Neural-network predictions (not first-principles results):

La18Ag5Ge3As6S12 (C2/m) by ML-r2SCAN+rVV10 -> estimated band gap 0.0 eV